Surrogate-model predictions for materials that may not exist (not first-principles results)

formula; symmetry; theory; result
RbAlSe₂; #15; ML-r2SCAN+rVV10; predicted band gap 3.28 eV
Ag2CoGeO4; Pc; ML-r2SCAN+U; predicted band gap 0.53 eV
ordered ZnTe₀.₅Se₀.₅(110) slab; #122; ML-r2SCAN meta-GGA; surface energy 0.36 J/m2
Nb2MoO8; Cmcm; ML-r2SCAN meta-GGA; static dielectric constant 41.2